Properties predicted by machine learning (not simulated directly):

formula	space group	case	method	remark	result
SmGeSb5	P4/mmm	(113) surface	ML-DFT (r2SCAN)	-	electron work function 4.3 eV
double-layer CoOI	-	-	ML-r2SCAN+rVV10	this method failed a lab check	ideal work of separation 0.28 J m⁻²
C15H16N2Se3S	#2	-	ML-r2SCAN+rVV10	-	CBM effective mass 4 m0
a-Al0.58Ti0.22Mg0.16Si0.04O1.55	-	-	ML-hybrid DFT (HSE06)	a learned potential made the glass	predicted Eg including tail states 4.5 eV